Estimates, from a fitted model

# ML-estimated polycrystalline bulk modulus [gigapascals]; ML-estimated highest Γ-point phonon frequency [cm⁻¹]
rubidium lanthanum aluminum sulfide (Rb<sub>2</sub>La<sub>3</sub>AlS<sub>7</sub>): 39 430
rubidium palladium bromide (Rb<sub>4</sub>PdBr<sub>6</sub>): 14 210
LaNi: 53 150
lithium lanthanum fluoride (LiLaF<sub>4</sub>): 77 450
K<sub>0.74</sub>Na<sub>1.26</sub>MgC<sub>2</sub>O<sub>6</sub>: 59 1500
magnesium nickel fluoride (Mg<sub>0.25</sub>Ni<sub>0.75</sub>F<sub>2</sub>) [P4<sub>2</sub>/mnm]: 110 550
AuI<sub>3</sub> (gold triiodide): 13 180
DyFe2Sn2: 79 240
Ni<sub>7</sub>Tl<sub>4</sub>As<sub>6</sub>O<sub>24</sub>: 62 890
Mg2FeCl6 [Fm-3m]: 28 350
ZnCoSi2O6: 130 1000
Rb(FeSb3)4: 80 250
cesium lanthanum fluoride (CsLaF<sub>4</sub>): 44 360
Al2Hg3Si6O18: 120 1200
LaSn<sub>1.14</sub>Pb<sub>1.86</sub> intermetallic: 50 120
Tm<sub>2</sub>MnAl intermetallic: 74 260
praseodymium iron sulfide (PrFe<sub>3</sub>S<sub>4</sub>): 77 360
AlS (aluminum monosulfide): 32 480
lanthanum zinc rhodium oxide (LaZn<sub>3</sub>Rh<sub>4</sub>O<sub>12</sub>): 190 660
aluminum samarium oxide (Al<sub>4</sub>Sm<sub>2</sub>O<sub>9</sub>): 180 880
Bi<sub>2</sub>TeBr: 37 140
silver selenide (Ag<sub>0.2</sub>Se<sub>0.8</sub>): 23 260
HfCoNi intermetallic: 180 300
lithium iron oxide (Li<sub>2</sub>FeO<sub>2</sub>): 80 680